Estimated by a model fitted to DFT

- rhombohedral LaAlO3, Ca on Al's site next to interstitial C: ML-estimated HSE06 association energy for Ca_Al(-1) + C_i(0) → Ca_Al–C_i(-1) 0.47 eV
- ZrO2 [P21/c], vanadium migration by the interstitial mechanism, monoclinic, charge +5: ML-HSE06 migration barrier 1.92 eV
- InP, interstitially diffusing H with charge -1, zinc-blende: ML-predicted r2SCAN energy barrier for diffusion (excluding formation) 1.17 eV
- MgO [Fm-3m], O vacancy paired with Sr at a site normally held by Mg at nearest-neighbour distance: ML-predicted HSE06 charge-neutral pair binding energy 0.45 eV
- wurtzite GaN [P63mc], first-neighbour pair formed by Ca on the Ga sublattice and substitutional C on the N site: surrogate HSE06 binding energy evaluated at the valence band's top 3.26 eV
- Si [Fd-3m], N migration by the vacancy mechanism, diamond-cubic, on Si's site, paired with a vacancy of Si, charge +1: ML-predicted r2SCAN migration barrier 2.85 eV
- baddeleyite-type HfO2, complex of a single Fe atom replacing Hf and Ti occupying one Hf site at nearest-neighbour separation: surrogate HSE06 (remark: shallow levels aren't counted) energy of the +2/+1 transition above the valence band top 0.22 eV
- 3C-SiC, nearest-neighbor pair of a Pt_Si substitution and P replacing a Si atom: ML-estimated HSE06 binding energy (positive if they attract) (between neutral defects) 1.6 eV
- wurtzite BeO [P63mc], nearest-neighbor pair of a Li_Be substitution and Cl on the O site: ML-HSE06 Fermi-level-dependent binding energy at the valence band's top 1.43 eV
- In2O3 [Ia-3], Ga migration by the interstitial mechanism, bixbyite, charge +1: estimated r2SCAN migration energy 1.09 eV
- β-Ga2O3, complex of Ba in place of one Ga atom and In on the Ga site: ML-HSE06 (remark: shallow levels aren't counted) transition level for +1/0 relative to the VBM 0.96 eV
- HfZrO4 [Pc], complex of a P_O substitution and a H_i interstitial, an ordered alloy: ML-predicted HSE06 binding energy, neutral complex from neutral partners 3.69 eV